At the ML-r2SCAN+rVV10 with HSE06 band edges level, cubic ScAuSn(100) with a cubic NaCl(100) overlayer shows a valence offset (film less substrate) of -5.30 eV.
According to ML-r2SCAN+rVV10 with HSE06 band edges, tetragonal Cu₂WS₄(001) with a rhombohedral RbLaO₂(101̄4) overlayer has a valence offset (film less substrate) of 0.99 eV.
At the ML-r2SCAN+rVV10 with HSE06 band edges level, orthorhombic Ag₂BaSnS₄(001) with a hexagonal GaN(0001)A overlayer shows a valence offset (film less substrate) of -2.11 eV.
At the ML-r2SCAN+rVV10 with HSE06 band edges level, cubic RuSe₂(100) with a trigonal Hf₂N₂S(0001) overlayer shows a valence offset (film less substrate) of -0.02 eV.
At the ML-r2SCAN+rVV10 with HSE06 band edges level, tetragonal CuGaS₂(110) with a rhombohedral Al₂O₃(0001) overlayer shows a valence offset (film less substrate) of -2.72 eV.
At the ML-r2SCAN+rVV10 with HSE06 band edges level, P63/mmc Sc2O2S(0001) on C2/m MgV2O6(201) shows a valence offset (film less substrate) of 2.42 eV.
According to ML-r2SCAN+rVV10 with HSE06 band edges, orthorhombic BaCu₂S₂(100) with a cubic CoAl₂O₄(110) overlayer has a valence offset (film less substrate) of -1.70 eV.
At the ML-r2SCAN+rVV10 with HSE06 band edges level, cubic Si(100) with a cubic Si(100) overlayer, fit 2 shows a valence offset (film less substrate) of 0.02 eV.
At the ML-r2SCAN+rVV10 with HSE06 band edges level, Pnnm CaCl2(010) on Pm-3m SrTiO3(100) shows a valence offset (film less substrate) of 0.02 eV.
According to ML-r2SCAN+rVV10 with HSE06 band edges, rhombohedral MgTiO₃(011̄2) with a cubic BaSe(100) overlayer, fit 2 has a valence offset (film less substrate) of 2.33 eV.
According to ML-r2SCAN+rVV10 with HSE06 band edges, orthorhombic CsO(011) with a cubic InP(110) overlayer has a valence offset (film less substrate) of -0.71 eV.
According to ML-r2SCAN+rVV10 with HSE06 band edges, orthorhombic Sr₂Ge(100) with a trigonal Mg₃Sb₂(101̄1) overlayer has a valence offset (film less substrate) of -0.16 eV.
According to ML-r2SCAN+rVV10 with HSE06 band edges, 4H SiC(101̄0) with a tetragonal Cu₂CdSnS₄(001) overlayer has a valence offset (film less substrate) of 0.90 eV.
At the ML-r2SCAN+rVV10 with HSE06 band edges level, trigonal SrMg₂N₂(0001) with a cubic AgBr(100) overlayer shows a valence offset (film less substrate) of -0.70 eV.
According to ML-r2SCAN+rVV10 with HSE06 band edges, P-43m Cu3TaS4(110) on F-43m HoAuSn(110) (remark: 4f levels left out) has a valence offset (film less substrate) of -1.84 eV.
According to ML-r2SCAN+rVV10 with HSE06 band edges, I41/amd CaCrO4(110) on R-3 CrCl3(0001) has a valence offset (film less substrate) of -0.26 eV.
At the ML-r2SCAN+rVV10 with HSE06 band edges level, rhombohedral RbTmO₂(101̄4) with a tetragonal CsAgO(100) overlayer (remark: 4f levels left out) shows a valence offset (film less substrate) of 0.19 eV.
According to ML-r2SCAN+rVV10 with HSE06 band edges, orthorhombic MgSiN₂(010) with an α-CaF₂(111) overlayer has a valence offset (film less substrate) of -4.03 eV.
According to ML-r2SCAN+rVV10 with HSE06 band edges, hexagonal WSe₂(0001) with an orthorhombic GeF₂(100) overlayer has a valence offset (film less substrate) of -1.91 eV.
At the ML-r2SCAN+rVV10 with HSE06 band edges level, trigonal Ge₂As₂Te₅(0001) with a cubic PbS(100) overlayer shows a valence offset (film less substrate) of 0.23 eV.
At the ML-r2SCAN+rVV10 with HSE06 band edges level, chalcopyrite CuBS₂(101) with a eulytine-type Bi₄Ge₃O₁₂(100) overlayer shows a valence offset (film less substrate) of -2.02 eV.
At the ML-r2SCAN+rVV10 with HSE06 band edges level, cubic BaTe(100) with a rhombohedral LaAlO₃(011̄2) overlayer shows a valence offset (film less substrate) of -1.73 eV.
According to ML-r2SCAN+rVV10 with HSE06 band edges, α-Li₂O(111) with a B3 AlSb(111)A overlayer, fit 2 has a valence offset (film less substrate) of 3.18 eV.
At the ML-r2SCAN+rVV10 with HSE06 band edges level, marcasite-type OsSb₂(010) with a rhombohedral RbDyO₂(101̄4) overlayer (remark: 4f levels left out) shows a valence offset (film less substrate) of -1.22 eV.